{"compound": "monolayer PdS2 on Ir(100)", "method": "ML-r²SCAN+rVV10", "unrelaxed work of separation [J/m²]": 2.69}
{"compound": "monolayer MoTe2 on NbC(100)", "method": "ML-r²SCAN+rVV10", "unrelaxed work of separation [J/m²]": 0.74}
{"compound": "single-layer α-In₂Se₃ (tetrahedral In down) in contact with Ni (100)", "method": "ML-r²SCAN+rVV10", "unrelaxed work of separation [J/m²]": 3.63}
{"compound": "monolayer ZrS3 on PtTe2", "method": "ML-r²SCAN+rVV10", "unrelaxed work of separation [J/m²]": 0.30}
{"compound": "monolayer MoSi2N4 on TiC(100)", "method": "ML-r²SCAN+rVV10", "unrelaxed work of separation [J/m²]": 0.39}
{"compound": "single-layer MoTe₂ in contact with ZrSiTe", "method": "ML-r²SCAN+rVV10", "unrelaxed work of separation [J/m²]": 0.29}
{"compound": "single-layer Bi₂Se₃ in contact with CuZn (110)", "method": "ML-r²SCAN+rVV10", "unrelaxed work of separation [J/m²]": 1.03}
{"compound": "monolayer HfS2 on Pb(110)", "method": "ML-r²SCAN+rVV10", "unrelaxed work of separation [J/m²]": 0.48}
{"compound": "single-layer Bi₂Te₃ in contact with Ru (101̄0)", "method": "ML-r²SCAN+rVV10", "unrelaxed work of separation [J/m²]": 3.34}
{"compound": "single-layer PtSe₂ in contact with NiSi₂ (111)", "method": "ML-r²SCAN+rVV10", "unrelaxed work of separation [J/m²]": 0.72}
{"compound": "single-layer GaS in contact with Cr (100)", "method": "ML-r²SCAN+rVV10", "unrelaxed work of separation [J/m²]": 4.68}
{"compound": "single-layer WSi₂N₄ in contact with Nb₂CS₂", "method": "ML-r²SCAN+rVV10", "unrelaxed work of separation [J/m²]": 0.34}
{"compound": "single-layer WSi₂N₄ in contact with AuAl₂ (111)", "method": "ML-r²SCAN+rVV10", "unrelaxed work of separation [J/m²]": 0.30}
{"compound": "monolayer WSSe (Se side down) on Cu(100)", "method": "ML-r²SCAN+rVV10", "unrelaxed work of separation [J/m²]": 0.83}
{"compound": "single-layer MoSi₂N₄ in contact with Td-MoTe₂", "method": "ML-r²SCAN+rVV10", "unrelaxed work of separation [J/m²]": 0.27}
{"compound": "single-layer ZrNCl in contact with Fe (110)", "method": "ML-r²SCAN+rVV10", "unrelaxed work of separation [J/m²]": 0.44}
{"compound": "monolayer SnSe2 on ZrSiTe", "method": "ML-r²SCAN+rVV10", "unrelaxed work of separation [J/m²]": 0.26}
{"compound": "single-layer BiOBr in contact with VS₂", "method": "ML-r²SCAN+rVV10", "unrelaxed work of separation [J/m²]": 0.25}
{"compound": "monolayer InSe on Pd(110)", "method": "ML-r²SCAN+rVV10", "unrelaxed work of separation [J/m²]": 1.36}
{"compound": "single-layer PtS₂ in contact with AuIn₂ (111)", "method": "ML-r²SCAN+rVV10", "unrelaxed work of separation [J/m²]": 0.61}
{"compound": "single-layer GeSe in contact with RuAl (110)", "method": "ML-r²SCAN+rVV10", "unrelaxed work of separation [J/m²]": 3.11}
{"compound": "single-layer MoSSe (Se side down) in contact with Ir (110)", "method": "ML-r²SCAN+rVV10", "unrelaxed work of separation [J/m²]": 1.68}
{"compound": "single-layer WSi₂N₄ in contact with TaSe₂", "method": "ML-r²SCAN+rVV10", "unrelaxed work of separation [J/m²]": 0.31}
{"compound": "monolayer MoTe2 on PdBi2", "method": "ML-r²SCAN+rVV10", "unrelaxed work of separation [J/m²]": 0.35}